Properties predicted by machine learning (not simulated directly):

When Li2Ni3Si3O10 (C2/c, no. 15) is calculated with ML-HSE06 with spin-orbit coupling where it matters, the mean electron effective mass is 16 electron masses.